# Predictions of a model fitted to DFT

[ML-r2SCAN+rVV10] La5SiBi4 [Fm-3m]: Poisson's ratio = 0.286